Estimated by a model fitted to DFT

compound	symmetry	case	functional	remark	transition level below conduction band (-2/-3) [eV]
beta-Si3N4	P63/m	vacancy of N next to a vacancy of N	ML-estimated HSE06	shallow levels aren't counted	0.43